A fitted model's guesses for materials that may not exist:

ML-DFT-r2SCAN run on tetragonal ordered YIn0.2Ga0.8 (space group P4/mmm, no. 123) finished: interband ε2 (0.5 eV) = 14